Surrogate-model predictions for possibly hypothetical materials.

WS₂ monolayer supported on ZrSiTe was studied in ML-r2SCAN+rVV10, where its ideal work of separation (unrelaxed) equals 0.28 J m-2. Within ML-r2SCAN+rVV10, ZrSe₂ monolayer supported on Au(111) is found to have an ideal work of separation (unrelaxed) of 0.65 J m-2. monolayer GaTe on Pd(110) was studied in ML-r2SCAN+rVV10, where its ideal work of separation (unrelaxed) equals 1.57 J m-2. ZrS₃ monolayer supported on Mg(0001) was studied in ML-r2SCAN+rVV10, where its ideal work of separation (unrelaxed) equals 2.63 J m-2. Within ML-r2SCAN+rVV10, GeSe monolayer supported on ZrSiTe is found to have an ideal work of separation (unrelaxed) of 0.33 J m-2. Within ML-r2SCAN+rVV10, BiOBr monolayer supported on PdTe₂ is found to have an ideal work of separation (unrelaxed) of 0.22 J m-2. InSe monolayer supported on Ag(100) was studied in ML-r2SCAN+rVV10, where its ideal work of separation (unrelaxed) equals 0.60 J m-2. Within ML-r2SCAN+rVV10, SnSe monolayer supported on Nb₂CS₂ is found to have an ideal work of separation (unrelaxed) of 0.43 J m-2. Within ML-r2SCAN+rVV10, GaTe monolayer supported on TaN(100) is found to have an ideal work of separation (unrelaxed) of 1.34 J m-2. MoSSe monolayer (S side down) supported on Au(100) was studied in ML-r2SCAN+rVV10, where its ideal work of separation (unrelaxed) equals 0.76 J m-2. SnS monolayer supported on Ru(0001) was studied in ML-r2SCAN+rVV10, where its ideal work of separation (unrelaxed) equals 2.34 J m-2. monolayer HfS2 on Ru(11-20) was studied in ML-r2SCAN+rVV10, where its ideal work of separation (unrelaxed) equals 2.78 J m-2. Within ML-r2SCAN+rVV10, SnO monolayer supported on VN(100) is found to have an ideal work of separation (unrelaxed) of 0.56 J m-2. Within ML-r2SCAN+rVV10, BiOBr monolayer supported on Cd(101̄0) is found to have an ideal work of separation (unrelaxed) of 0.28 J m-2. ZrNCl monolayer supported on TiS₂ was studied in ML-r2SCAN+rVV10, where its ideal work of separation (unrelaxed) equals 0.23 J m-2. Within ML-r2SCAN+rVV10, SnS monolayer supported on Cd(101̄0) is found to have an ideal work of separation (unrelaxed) of 0.52 J m-2. Within ML-r2SCAN+rVV10, GaTe monolayer supported on MoSi₂(110) is found to have an ideal work of separation (unrelaxed) of 0.81 J m-2. Within ML-r2SCAN+rVV10, PtSe₂ monolayer supported on Ag(111) is found to have an ideal work of separation (unrelaxed) of 0.90 J m-2. Within ML-r2SCAN+rVV10, MoTe₂ monolayer supported on Ga(010) is found to have an ideal work of separation (unrelaxed) of 0.64 J m-2. monolayer HfS2 on Mo(110) was studied in ML-r2SCAN+rVV10, where its ideal work of separation (unrelaxed) equals 2.07 J m-2. Sb₂Te₃ monolayer supported on TiN(100) was studied in ML-r2SCAN+rVV10, where its ideal work of separation (unrelaxed) equals 0.70 J m-2. Within ML-r2SCAN+rVV10, monolayer WSSe (S side down) on In(101) is found to have an ideal work of separation (unrelaxed) of 0.42 J m-2. Within ML-r2SCAN+rVV10, PtSe₂ monolayer supported on Ru(112̄0) is found to have an ideal work of separation (unrelaxed) of 3.88 J m-2. monolayer h-BN on Mg(0001) was studied in ML-r2SCAN+rVV10, where its ideal work of separation (unrelaxed) equals 0.19 J m-2. HfSe₂ monolayer supported on TiS₂ was studied in ML-r2SCAN+rVV10, where its ideal work of separation (unrelaxed) equals 0.24 J m-2. WSSe monolayer (S side down) supported on Pd(110) was studied in ML-r2SCAN+rVV10, where its ideal work of separation (unrelaxed) equals 1.51 J m-2. BiOI monolayer supported on NiSi₂(110) was studied in ML-r2SCAN+rVV10, where its ideal work of separation (unrelaxed) equals 0.29 J m-2. HfS₂ monolayer supported on Ir(110) was studied in ML-r2SCAN+rVV10, where its ideal work of separation (unrelaxed) equals 2.07 J m-2. MoTe₂ monolayer supported on CoSi₂(110) was studied in ML-r2SCAN+rVV10, where its ideal work of separation (unrelaxed) equals 0.82 J m-2. Within ML-r2SCAN+rVV10, BiOCl monolayer supported on ZrSiS is found to have an ideal work of separation (unrelaxed) of 0.23 J m-2. SnS monolayer supported on graphite was studied in ML-r2SCAN+rVV10, where its ideal work of separation (unrelaxed) equals 0.31 J m-2. Within ML-r2SCAN+rVV10, SnSe monolayer supported on ZrSiSe is found to have an ideal work of separation (unrelaxed) of 0.38 J m-2.